Estimates, from a fitted model

For each compound: ML-estimated longitudinal acoustic velocity [km·s⁻¹]; ML-estimated thermal conductivity k [W/(m K)]; ML-estimated Debye temperature [K]; ML-estimated bulk modulus [gigapascals]; ML-estimated Knoop hardness [GPa]
Mg2Si0.237Ge0.553Sn0.2P0.01 = 6.1 2.9 459 52 4.87
Cu0.22Ag0.78InTe2 = 3.2 1.3 167 37 1.32
ZrTaMn = 4.5 7.7 295 160 7.9
Ta2Pd = 4.4 24 268 220 4.86
LuNi0.97Co0.03Sb = 4.5 3.8 316 110 6.4
Fe4Sb2.9Ge9.1 = 4.8 5.3 330 100 5.4
ordered Si1.5Ge0.5C = 9 63 792 160 17.6
Ir3C = 5.3 29 343 350 9.7
ZrZnCo = 5.2 13 360 120 7.8
Cu2CI8 = 2.2 0.9 115 13 1.08